Rough figures, taken from calculations and perturbed at random.

According to approximate dielectric-dependent hybrid+SOC, the valence band offset (NaNbO3 relative to AgTaO3) for NaNbO3/AgTaO3 (substrate: AgTaO3(001)) equals -0.61 eV.
Applied to a defect pair of a vacant oxygen site and hydrogen at an interstitial site (Va_O–H_i) in tetragonal strontium titanium trioxide (remark: sensitive to the host's soft mode; the perfect host can distort, which the reference lacks; the atom fills the vacancy), approximate HSE gives the binding energy for neutral pair from neutral constituents (isolated defects minus complex) as 1.75 eV.
Note that the approximate HSE06+SOC valence band offset (In0.25Al0.75As relative to In0.5625Ga0.4375As) for InAlAs (In content 25%)/InGaAs (In content 56.25%) (substrate: InP(001)) is about -0.3 eV.
Result for Zn_Si at the GaP/Si(001) heterointerface (1.69·10¹⁴ at./cm²), approximate r²SCAN level, E(impurity at interface) − E(impurity in bulk Si): -0.83 eV.
For the metastable (0/+) CTL above the VBM for a defect pair of germanium replacing aluminum and hafnium replacing aluminum (GeAl–HfAl) in alpha-aluminum(III) oxide (R-3c), the approximate HSE value is 4.06 eV.
Checked the approximate r2SCAN+rVV10 with HSE06 band edges conduction band offset (ZrSiO4 relative to AgScSe2) for zircon-type ZrSiO4(100)/trigonal AgScSe2(10-10) and got about 1.07 eV.
For the 2D heterostructure Mo0.25W0.75Te2/HfSSe (remark: unreliable, as it has next to no gap), the conduction band offset (Mo0.25W0.75Te2 relative to HfSSe) expected from approximate r2SCAN+rVV10 with HSE06 band edges is about 1.04 eV.
What does approximate HSE give for the binding energy for (C_Si–N_C)^{-} formed from C_Si^{0} + N_C^{+} + 2 e⁻ (isolated defects minus complex) of a defect pair of antisite carbon on the silicon sublattice and nitrogen replacing carbon (CSi–NC) in 4H-carborundum (P6_3mc)? about 1.6 eV.
Going by approximate HSE, the migration barrier for 3D percolation for Be migration by the interstitial mechanism in GaP (F-43m, zinc-blende, charge +2) should be about 1.1 eV.
